According to ML-r²SCAN+rVV10, Bi34Ga24Si16Te26 glass (at.%) (remark: a learned potential made the glass) has a Young modulus of 36.1 GPa.
At the ML-r²SCAN+rVV10 level, amorphous Si68Mg32 oxynitride with 15% N (remark: a learned potential made the glass) shows a Young modulus of 103 GPa.
At the ML-r²SCAN+rVV10 level, In26Se74 glass (at.%) (remark: a learned potential made the glass) shows a Young modulus of 24.4 GPa.
According to ML-r2SCAN meta-GGA, amorphous Co38Ta38Fe17B7 (remark: a learned potential made the glass; the modulus is about 15% above a fully relaxed glass's) has a Young modulus of 164 GPa.
According to ML-r²SCAN+rVV10, amorphous Te65In26Zn9 oxide (remark: a learned potential made the glass) has a Young modulus of 51.7 GPa.
At the ML-r²SCAN+rVV10 level, amorphous Se90Ti10 oxide (remark: a learned potential made the glass) shows a Young modulus of 39.6 GPa.
According to ML-r²SCAN+rVV10, Al41As33Se15S11 glass (at.%) (remark: a learned potential made the glass) has a Young modulus of 55 GPa.
At the ML-r²SCAN+rVV10 level, Ta2O5–ZnO–HfO2 glass (25 mol% Ta2O5, 43.7 mol% ZnO, 31.2 mol% HfO2) (remark: a learned potential made the glass) shows a Young modulus of 107 GPa.
At the ML-r²SCAN+rVV10 level, Si0.68Al0.16Zr0.16O0.82N0.73 glass (remark: a learned potential made the glass) shows a Young modulus of 153 GPa.
According to ML-r²SCAN+rVV10, Bi2O3–La2O3 glass (60 mol% Bi2O3, 40 mol% La2O3) (remark: a learned potential made the glass) has a Young modulus of 47.9 GPa.
According to ML-r²SCAN+rVV10, Si0.5B0.38Al0.12O1.6N0.1 glass (remark: a learned potential made the glass) has a Young modulus of 56 GPa.
At the ML-r²SCAN+rVV10 level, Ge4Te30Se66 glass (at.%) (remark: a learned potential made the glass) shows a Young modulus of 14.8 GPa.
At the ML-r²SCAN+rVV10 level, amorphous B45Si31Al24 oxynitride with 50% N (remark: a learned potential made the glass) shows a Young modulus of 126 GPa.
At the ML-r²SCAN+rVV10 level, W10Ge21Si4As65 glass (at.%) (remark: a learned potential made the glass) shows a Young modulus of 49.3 GPa.
At the ML-r²SCAN+rVV10 level, Ge14Te31S55 glass (at.%) (remark: a learned potential made the glass) shows a Young modulus of 15.8 GPa.
According to ML-r²SCAN+rVV10, CaO–WO3–BaO–SiO2 glass (34 mol% CaO, 32 mol% WO3, 29 mol% BaO, 5 mol% SiO2) (remark: a learned potential made the glass) has a Young modulus of 44.5 GPa.
According to ML-r²SCAN+rVV10, In2O3–ZnO–Al2O3 glass (62.9 mol% In2O3, 27.6 mol% ZnO, 9.5 mol% Al2O3) (remark: a learned potential made the glass) has a Young modulus of 109 GPa.
According to ML-r²SCAN+rVV10, amorphous Al55Fe45 oxide (remark: a learned potential made the glass) has a Young modulus of 131 GPa.
At the ML-r²SCAN+rVV10 level, SnO2–Ga2O3–ZnO glass (74.3 mol% SnO2, 9.3 mol% Ga2O3, 16.4 mol% ZnO) (remark: a learned potential made the glass) shows a Young modulus of 126 GPa.
According to ML-r²SCAN+rVV10, Ge26Sb5Te43Se26 glass (at.%) (remark: a learned potential made the glass) has a Young modulus of 19.0 GPa.
According to ML-r²SCAN+rVV10, P9S91 glass (at.%) (remark: a learned potential made the glass) has a Young modulus of 10.6 GPa.
At the ML-r²SCAN+rVV10 level, Si0.57Al0.17Y0.13Mg0.13O0.59N0.75 glass (remark: a learned potential made the glass) shows a Young modulus of 162 GPa.
At the ML-r²SCAN+rVV10 level, Bi2O3–Al2O3 glass (59 mol% Bi2O3, 41 mol% Al2O3) (remark: a learned potential made the glass) shows a Young modulus of 64 GPa.
According to ML-r²SCAN+rVV10, In34Ga13Se53 glass (at.%) (remark: a learned potential made the glass) has a Young modulus of 38.8 GPa.